Machine-learning estimates, not calculations

TaN(10-11) (P-62m) deposited on tetragonal Fe2B(101) by surrogate r²SCAN+rVV10 => ideal work of separation (W_sep) 3.23 J/m2
P63/mmc Tm(0001) on Pm-3m SrZrO3(100) by surrogate r²SCAN+rVV10 (remark: this method failed a lab check: work of separation) => ideal work of separation (W_sep) 2.16 J/m2
tetragonal TaRu(110) deposited on cubic Pd(110) by surrogate r²SCAN+rVV10 => ideal work of separation (W_sep) 4.87 J/m2
P6/mmm ThIr5(10-10) on P42/mnm TaO2(110) by surrogate r²SCAN+rVV10 => ideal work of separation (W_sep) 2.74 J/m2
Fm-3m Rb2O(110) on P4/nmm ThOS(001) by surrogate r²SCAN+rVV10 => ideal work of separation (W_sep) 0.5 J/m2
cubic Mo(110) deposited on cubic NaI(110) by surrogate r²SCAN+rVV10 (remark: this method failed a lab check: work of separation) => ideal work of separation (W_sep) 0.85 J/m2
Cmmm Nb5B6(010) on Fm-3m CaF2(110) by surrogate r²SCAN+rVV10 (remark: this method failed a lab check: work of separation) => ideal work of separation (W_sep) 0.96 J/m2
rhombohedral Y2C(10-14) deposited on cubic Au(100) by surrogate r²SCAN+rVV10 => ideal work of separation (W_sep) 3.14 J/m2
La(001) on B-ended MgB2(0001) by surrogate r²SCAN+rVV10 (remark: this method has passed no lab check, and failed one on pairs that react) => separation work 4.25 J/m2
cubic ZrN(100) deposited on hexagonal NbAu2(10-10) by surrogate r²SCAN+rVV10 => ideal work of separation (W_sep) 2.68 J/m2
P-3m1 MgBe2N2(0001) on P63/mmc BN(0001) by surrogate r²SCAN+rVV10 => ideal work of separation (W_sep) 0.29 J/m2
Pm-3m SrMg(100) on I-4 Zr3Te(100) by surrogate r²SCAN+rVV10 => ideal work of separation (W_sep) 2.03 J/m2
rhombohedral NiS(11-20) deposited on cubic PrCd(100) by surrogate r²SCAN+rVV10 => ideal work of separation (W_sep) 3.49 J/m2
tetragonal TiAl3(101) deposited on cubic Ta(100) by surrogate r²SCAN+rVV10 => ideal work of separation (W_sep) 3.97 J/m2
hexagonal LiO(10-10) deposited on orthorhombic PbCl2(001) by surrogate r²SCAN+rVV10 => ideal work of separation (W_sep) 0.37 J/m2
Pnma SrSnO3(001) on Fm-3m Mg2Si(110) by surrogate r²SCAN+rVV10 => ideal work of separation (W_sep) 1.89 J/m2
tetragonal AgLaOS(001) deposited on cubic SrF2(111) by surrogate r²SCAN+rVV10 => ideal work of separation (W_sep) 0.38 J/m2
cubic RuAl(100) deposited on monoclinic Ga2O3(100) by surrogate r²SCAN+rVV10 (remark: this method failed a lab check: work of separation) => ideal work of separation (W_sep) 2.46 J/m2
tetragonal MoB(001) deposited on hexagonal Ni3N(0001) by surrogate r²SCAN+rVV10 => ideal work of separation (W_sep) 5.37 J/m2
Pm-3m YbHg(110) on Fm-3m Rb2O(100) by surrogate r²SCAN+rVV10 (remark: this method failed a lab check: work of separation) => ideal work of separation (W_sep) 0.42 J/m2
cubic HoTe(100) deposited on cubic CdS(110) by surrogate r²SCAN+rVV10 (remark: this method failed a lab check: work of separation) => ideal work of separation (W_sep) 0.76 J/m2
cubic YNiSb(110) deposited on orthorhombic GdGaO3(100) by surrogate r²SCAN+rVV10 => ideal work of separation (W_sep) 1.47 J/m2
Sn(100) on Mo2N(001) by surrogate r²SCAN+rVV10 (remark: this method has passed no lab check, and failed one on pairs that react) => separation work 2.12 J/m2
cubic CuAu3(110) deposited on hexagonal La(0001) by surrogate r²SCAN+rVV10 => ideal work of separation (W_sep) 3.38 J/m2